Formula; Space group; Functional; Cohesive energy [eV/atom]
Mg6Al12Ag13Rh2Au3; P3m1; ML-r2SCAN meta-GGA; 3.35
ZnAgTe2; P21/m; ML-r2SCAN meta-GGA; 2.41